Machine-learning estimates, not calculations

Crystal, Theory, Remark, Work of separation [J/m²]
body-centered tetragonal In(110) deposited on tetragonal BaMoO₄(101), ML-estimated r2SCAN+rVV10, this method failed a lab check: work of separation, 0.42
C15 HfMo₂(111) deposited on cubic TbHg(111), ML-estimated r2SCAN+rVV10, -, 4
trigonal ZrTe₂(0001) deposited on cubic ScAl₃(111), ML-estimated r2SCAN+rVV10, -, 0.79
tetragonal MnAl(001) deposited on orthorhombic ZrGe₂(001), ML-estimated r2SCAN+rVV10, -, 3.07
tetragonal TiAl(001) deposited on tetragonal Ta₂B(101), ML-estimated r2SCAN+rVV10, -, 4.89
P63/mcm Hf5Si3(10-10) on Fm-3m Ni(100), ML-estimated r2SCAN+rVV10, -, 4.92
D03 LaMg₃(110) deposited on hexagonal Ti₂InN(0001), ML-estimated r2SCAN+rVV10, -, 2.75
Pt₃Sn(111) on CoSi₂(110), ML-estimated r2SCAN+rVV10, "this method has passed no lab check, and failed one on pairs that react", 3.17
Pm-3m YPt3(110) on Pm-3m CoGa(110), ML-estimated r2SCAN+rVV10, -, 4.1
fcc Ag(100) deposited on cubic V₃Si(100), ML-estimated r2SCAN+rVV10, -, 2.59
cubic TbHg(111) deposited on cubic TiW(100) [bcc (100)], ML-estimated r2SCAN+rVV10, -, 2.95
Ir(111) on N-ended MoN(11−20) (δ-MoN structure), ML-estimated r2SCAN+rVV10, "this method has passed no lab check, and failed one on pairs that react", 2.62
Fe(110) on Ca-terminated CaTiO₃(010), ML-estimated r2SCAN+rVV10, this method failed a lab check: a work of adhesion's change between two substrates, 1.37
Pb(001) on VSi-terminated V₃Si(001), ML-estimated r2SCAN+rVV10, "this method has passed no lab check, and failed one on pairs that react", 2.01
tetragonal Sn(101) deposited on monoclinic SrBi₂O₄(100), ML-estimated r2SCAN+rVV10, this method failed a lab check: work of separation, 0.37
cubic YSe(100) deposited on orthorhombic ZrPtGe(001), ML-estimated r2SCAN+rVV10, -, 2.12
bcc Li(100) deposited on α-AlAsO₄(011̄2), ML-estimated r2SCAN+rVV10, this method failed a lab check: work of separation, 2.98
NaTl-type LiGa(111) deposited on cubic LaRh₂(110), ML-estimated r2SCAN+rVV10, -, 2.3
tetragonal NbAs(103) deposited on L21 Co₂FeAl(111), ML-estimated r2SCAN+rVV10, -, 3.32
rock-salt PaAs(100) deposited on rock-salt ThP(100), ML-estimated r2SCAN+rVV10, -, 2.47
hexagonal Nb₂GaC(0001) deposited on orthorhombic CaAg(010), ML-estimated r2SCAN+rVV10, -, 2.26
trigonal Ti₂O(011̄1) deposited on orthorhombic InS(101), ML-estimated r2SCAN+rVV10, this method failed a lab check: work of separation, 2.33
kagome CoSn(0001) deposited on hexagonal BeO(0001)A, ML-estimated r2SCAN+rVV10, this method failed a lab check: work of separation, 2.51
rhombohedral LaCuO₂(112̄0) deposited on orthorhombic MgB₄(001), ML-estimated r2SCAN+rVV10, -, 1.25